These calculated values have been blurred a little, so none is exact.

The table lists the approximate hybrid DFT (HSE06) transition level below conduction band (+4/+3) for a complex of Zn substituting for Ga and N substituting for O in beta-gallium sesquioxide (No. 12) (remark: the host may rearrange around N_O–Zn_Ga(+4)) as about 3.6 eV.
Approximate r²SCAN with HSE06 band edges hole barrier for Zr5Pb3 on AlGaN2(000-1) (remark: this method failed its lab check): about 2.99 eV.
If approximate hybrid DFT (HSE06) is used for a complex of N substituting for O and N substituting for O in argutite (germanium(IV) oxide), the resulting transition level below conduction band (+3/+2) is 2.80 eV.
Approximate DFT (r2SCAN) predicts the segregation energy at the deepest site for Os-doped Au at 900 K to be about 0.0 eV.
Approximate HSE06+SOC | Al0.3125Ga0.6875N/Al0.625Ga0.375N on Al0.625Ga0.375N(10−10) | electron barrier from the first layer into the second | about 0.08 eV
For a complex of O substituting for N and Ge substituting for Al in AlN (aluminium nitride), the approximate DFT (r2SCAN) metastable transition level above valence band (+1/0) is about 2.6 eV.
For a system consisting of vacancy-assisted diffusion of substitutional W on Ta sites in bcc elemental tantalum (No. 229), the approximate DFT (r2SCAN) solute-vacancy binding energy (positive if they attract) is 0.1 eV.
